# Surrogate-model predictions for materials that may not exist

At the ML-DFT (r2SCAN) level, the (10-1) surface of Hf5TiB6 (hafnium titanium boride) (space group C2/m) shows a surface energy σ of 2.7 J m⁻².

At the ML-DFT (r2SCAN) level, the (100) surface of CaY2BeO5 (calcium yttrium beryllium oxide) (space group Pna21) shows a surface energy σ of 1.4 J m⁻².

According to ML-DFT (r2SCAN), a (102)-oriented Mg23Sb2Te15S8 surface (space group P1) has a surface energy σ of 0.4 J m⁻².

According to ML-r2SCAN+rVV10, the (010) surface of MnC(CH) (space group Cmc21) has a surface energy σ of 0.4 J m⁻².

According to ML-r2SCAN+rVV10, a (110)-oriented Li3AsO4 surface (space group Pmn21) has a surface energy σ of 0.7 J m⁻².

According to ML-DFT (r2SCAN), the (11-20) surface of ZrBi2 intermetallic (space group P6222) has a surface energy σ of 0.7 J m⁻².

According to ML-DFT (r2SCAN), a (0001)-oriented CaSiWO6 surface (space group P6322) has a surface energy σ of 0.9 J m⁻².

According to ML-r2SCAN+rVV10, the (101) surface of Ba2PdPH (space group P21/m) has a surface energy σ of 0.6 J m⁻².

According to ML-DFT (r2SCAN), a (10-10)-oriented Ta12Mn12Nb4FePt3 surface (space group P-6m2) has a surface energy σ of 2.6 J m⁻².

At the ML-r2SCAN+rVV10 level, the (100) surface of Y2IrPdC (yttrium iridium palladium carbide) (space group P4/mmm) shows a surface energy σ of 1.7 J m⁻².

According to ML-DFT (r2SCAN), the (001) surface of BaSm2Te4 (barium samarium telluride) (space group Pnma) has a surface energy σ of 0.5 J m⁻².

According to ML-DFT (r2SCAN), the (11-23) surface of Hf2TiC3 (hafnium titanium carbide) (space group P-3m1) has a surface energy σ of 2.0 J m⁻².

According to ML-DFT (r2SCAN), the (012) surface of Zr3Sc9AgN7 (zirconium scandium silver nitride) (space group Pmm2) has a surface energy σ of 1.6 J m⁻².

According to ML-r2SCAN+rVV10, the (10-13) surface of YSn4Te2 (yttrium tin telluride) (space group P-3m1) has a surface energy σ of 0.5 J m⁻².

According to ML-DFT (r2SCAN), the (21-30) surface of PtO (platinum oxide) (space group P-62m) has a surface energy σ of 1.1 J m⁻².

According to ML-DFT (r2SCAN), the (311) surface of Sc4AgIn intermetallic (space group C2/m) has a surface energy σ of 1.2 J m⁻².

According to ML-r2SCAN+rVV10, the (321) surface of Th4Al3 intermetallic (space group I-43d) has a surface energy σ of 1.4 J m⁻².

At the ML-DFT (r2SCAN) level, a (0001)-oriented PPdSi surface (space group P-3m1) shows a surface energy σ of 0.6 J m⁻².

According to ML-DFT (r2SCAN), the (11-20) surface of RbKSc2S4 (rubidium potassium scandium sulfide) (space group P-6m2) has a surface energy σ of 0.5 J m⁻².

According to ML-DFT (r2SCAN), the (33-1) surface of MgCd2Se3 (magnesium cadmium selenide) (space group Cc) has a surface energy σ of 0.4 J m⁻².

At the ML-r2SCAN+rVV10 level, the (100) surface of CaCdSe2 (calcium cadmium selenide) (space group Pmn21) shows a surface energy σ of 0.5 J m⁻².

According to ML-DFT (r2SCAN), the (101) surface of RuOs2Te6 (space group Pbca) has a surface energy σ of 1.0 J m⁻².

According to ML-DFT (r2SCAN), the (11-20) surface of YNi6Ge4 (yttrium nickel germanide) (space group P-6m2) has a surface energy σ of 1.6 J m⁻².

According to ML-DFT (r2SCAN), a (10-12)-oriented Be3GaAlSi6O18 surface (space group P-31c) has a surface energy σ of 1.4 J m⁻².